Machine-learning estimates, not calculations

{"formula": "fcc Al(100) on an orthorhombic AgCuS(010) substrate", "xc": "surrogate r2SCAN+rVV10", "remark": "this method failed a lab check: work of separation", "ideal work of separation (W_sep) [J/m²]": 1.7}
{"formula": "Ta(110) coating on LiNbO3(11−20)", "xc": "surrogate r2SCAN+rVV10", "remark": "this method failed a lab check: a work of adhesion's change between two substrates", "separation work [J/m²]": 2.6}
{"formula": "L12 NbRh3(100) on a rock-salt HoS(100) substrate", "xc": "surrogate r2SCAN+rVV10", "ideal work of separation (W_sep) [J/m²]": 3.1}
{"formula": "Im-3m K(111) on I4/mcm CuAl2(211)", "xc": "surrogate r2SCAN+rVV10", "ideal work of separation (W_sep) [J/m²]": 1}